Machine-learning estimates, not calculations

bixbyite In2O3, nearest-neighbour pair of Ti substituting for In and Si at a site normally held by In
functional: ML-predicted HSE06
pair binding energy (Si_In(+1) + Ti_In(+1) → Si_In–Ti_In(+2)): -0.03 eV

SiO2 [P3221], diffusing Se interstitials in charge state +1, α-quartz
functional: ML-estimated r2SCAN
activation energy for migration: 0.66 eV

hexagonal GaN, complex of one F atom in place of a host N atom and As substituting for N at nearest-neighbour separation
functional: ML-predicted HSE06
binding energy (Fermi level at the conduction band's bottom): 0.84 eV

zinc-blende ZnTe, S_Te with a neighbouring V_Te in the +2 charge state
functional: estimated r2SCAN
hopping barrier for long-range diffusion: 1.41 eV